Machine-learning estimates for known or invented materials (not calculations).

We ran ML-DFT (r2SCAN) on RhIrCo2Fe6Ga2 in P3m1 and found that its mean interband ε″ (800–2500 nm) is 31.4.
We ran ML-DFT (r2SCAN) on Bi2Ag6Fe3 in C2/m and found that its mean interband ε″ (800–2500 nm) is 44.4.
When TaZn12Te8Ru3Rh9Au3 in Pmmm is calculated with ML-DFT (r2SCAN), the mean interband ε″ (800–2500 nm) is 25.9.
We ran ML-DFT (r2SCAN) on Fe3Sc4Si in P4/mmm and found that its mean interband ε″ (800–2500 nm) is 29.2.
When Mn8Ca3 in C2/m is calculated with ML-DFT (r2SCAN), the mean interband ε″ (800–2500 nm) is 32.3.
When SrSn5 in Immm is calculated with ML-DFT (r2SCAN), the mean interband ε″ (800–2500 nm) is 58.3.
When PdAc6Se5 in C2/m is calculated with ML-DFT (r2SCAN), the mean interband ε″ (800–2500 nm) is 26.8.
When AuPtSb4 in P21/c is calculated with ML-DFT (r2SCAN), the mean interband ε″ (800–2500 nm) is 25.1.
When AuGa2Ti2 in I4_1/a is calculated with ML-DFT (r2SCAN), the mean interband ε″ (800–2500 nm) is 35.2.
When CdTaTh4Si2As4 in P2_1/m is calculated with ML-DFT (r2SCAN), the mean interband ε″ (800–2500 nm) is 20.8.
We ran ML-r²SCAN+U on CsNi(CO3)2 in C2/c and found that its mean interband ε″ (800–2500 nm) is 2.6.
When Ag3Pt4HfY2 in P-4m2 is calculated with ML-DFT (r2SCAN), the mean interband ε″ (800–2500 nm) is 33.7.
We ran ML-DFT (r2SCAN) on PtV3Nb6C14 in P4/mmm and found that its mean interband ε″ (800–2500 nm) is 39.7.
When Sc6BiP3Ca2 in C2/m is calculated with ML-DFT (r2SCAN), the mean interband ε″ (800–2500 nm) is 15.7.
When Bi2Mg9Ba in I4_1/amd is calculated with ML-DFT (r2SCAN), the mean interband ε″ (800–2500 nm) is 56.0.
When TaNbRe2 in Fm-3m is calculated with ML-DFT (r2SCAN), the mean interband ε″ (800–2500 nm) is 35.5.
We ran ML-DFT (r2SCAN) on WNi2Al in Ama2 and found that its mean interband ε″ (800–2500 nm) is 36.8.
We ran ML-DFT (r2SCAN) on CuPt4La2Ge3 in P-4m2 and found that its mean interband ε″ (800–2500 nm) is 30.6.
When BaZr12P13Ru7 in P4/nmm is calculated with ML-DFT (r2SCAN), the mean interband ε″ (800–2500 nm) is 30.2.
When V6Ag3C4 in P-31m is calculated with ML-DFT (r2SCAN), the mean interband ε″ (800–2500 nm) is 48.7.
When Ti7HfY16O16 in Pm is calculated with ML-r²SCAN+rVV10, the mean interband ε″ (800–2500 nm) is 20.7.
We ran ML-DFT (r2SCAN) on Si2FeIn3 in P4/mmm and found that its mean interband ε″ (800–2500 nm) is 40.0.
We ran ML-DFT (r2SCAN) on Bi2PdSr in P4/nmm and found that its mean interband ε″ (800–2500 nm) is 31.4.
We ran ML-DFT (r2SCAN) on BaRu2Sn2B in P4/mmm and found that its mean interband ε″ (800–2500 nm) is 18.2.